Output of a DFT surrogate for real and hypothetical materials:

Formula & Symmetry & Case & Functional & Remark & Result \\
\hline
orthorhombic YbIrO$_3$ (ytterbium iridium oxide) & Cmcm & - & ML-r2SCAN & - & predicted E$_{gap}$ 0.00 eV \\
Ni$_3$B contact to 4H-SiC (0001) & - & - & ML-r2SCAN with HSE06 band edges & this method failed a lab check & n-type SBH 1.41 eV \\
AlCr12Rh7O48 & R3 & - & ML-r2SCAN+U & - & valence-band hole effective mass 10.2 mₑ \\
tetragonal LaScIn$_5$ intermetallic & P4/mmm & neutral indium vacancy ($\mathrm{V_{In}}$), under indium-rich conditions & ML-PBEsol & - & defect formation energy 0.98 eV \\